Neither calculated nor measured, every value below is a machine-learned model's estimate of what the named method would find. Some random noise has been added.

For a system consisting of the nearest-neighbour configuration of the N-on-O substitution and one Li atom in place of a host Ti atom in anatase TiO2, the ML-HSE06 neutral complex binding energy is 0.7 eV.
ML-r2SCAN relaxed adhesion energy (work per area to split the interface, minimized over which surface keeps the impurity) for the Fe(110)/baddeleyite-type ZrO2(001) interface after the addition of 11.2 atoms of Ti per square nanometre (remark: not checked against measurements): 1.70 J/m2.
Estimated pairing energy (isolated neutral defects minus neutral pair, positive if bound) for germanium containing Ta at a site normally held by Ge and the N-on-Ge substitution as nearest neighbours (ML-HSE06): 2.38 eV.
Entry for interstitial Hf attached to the vacancy-dopant cluster Zn2V in germanium: ML-HSE06 trap binding energy (last interstitial only, all species neutral, positive if trapped) = 2.2 eV.
In this work, the complex binding energy (sum of the two neutral formation energies minus that of the neutral pair) for SiGe, ordered as zinc blende (the real alloy is random) with one Pd atom in place of a host Ge atom sitting right next to the Re-on-Ge substitution at the ML-HSE06 level is 0.2 eV.
